cubic SrO(100) with a hexagonal CuI(10-10) overlayer, lattice match 2 / ML-r2SCAN+rVV10 (remark: this method failed a lab check) / interface separation energy: 0.5 J m-2
cubic ZrIr3(100) with a cubic Rb2O(110) overlayer / ML-r2SCAN+rVV10 (remark: this method failed a lab check) / interface separation energy: 2.0 J m-2
tetragonal Zr3GeO8(001) with a CrVO4-type InVO4(010) overlayer / ML-r2SCAN+rVV10 (remark: this method failed a lab check) / interface separation energy: 1.4 J m-2
rhombohedral BaTiO3(11-20) with a rhombohedral PdCoO2(0001) overlayer / ML-r2SCAN+rVV10 (remark: this method failed a lab check) / interface separation energy: 2.0 J m-2
cubic Ge(100) with a rhombohedral B6As(0001) overlayer, lattice match 2 / ML-r2SCAN+rVV10 (remark: this method failed a lab check) / interface separation energy: 2.6 J m-2
β-BeO2H2(001) with a cubic ScAl3(100) overlayer / ML-r2SCAN+rVV10 (remark: this method failed a lab check) / interface separation energy: 0.8 J m-2
rhombohedral CuRhO2(11-20) with a cubic RuAl(100) overlayer / ML-r2SCAN+rVV10 (remark: this method failed a lab check) / interface separation energy: 3.9 J m-2
TiO2(110) [P4_2/mnm] with a trigonal Rb2PtC2(10-10) overlayer / ML-r2SCAN+rVV10 (remark: this method failed a lab check) / interface separation energy: 0.6 J m-2
tetragonal CuInSe2(110) with a cubic AlP(100) overlayer / ML-r2SCAN+rVV10 (remark: this method failed a lab check) / interface separation energy: 1.4 J m-2
hexagonal WSe2(0001) with a trigonal MgAl2C2(10-11) overlayer / ML-r2SCAN+rVV10 (remark: this method failed a lab check) / interface separation energy: 0.4 J m-2
Fm-3m HfO2(110) on P-3m1 CaZn2P2(0001) / ML-r2SCAN+rVV10 (remark: this method failed a lab check) / interface separation energy: 1.1 J m-2
tetragonal MgSiAs2(110) with a cubic ZnGa2O4(100) overlayer, lattice match 3 / ML-r2SCAN+rVV10 (remark: this method failed a lab check) / interface separation energy: 2.2 J m-2